amorphous 53P2O5-47Ta2O5 (mol%) / ML-r²SCAN with HSE06's shift (remark: a learned potential made the glass; this method failed a lab check) / estimated Tauc gap: 4.8 eV
a-Si0.9Y0.06Al0.04O1.37N0.386 / ML-HSE (remark: a learned potential made the glass) / estimated gap with tail states: 4.8 eV
GaAs0.6875P0.3125/InAs0.5Sb0.5 on InP(110) / ML-HSE06 + spin-orbit coupling (remark: this method failed a lab check) / hole barrier from the first layer into the second: -0.7 eV
Rb3TlI4 in R-3m / ML-HSE / estimated band gap: 4.1 eV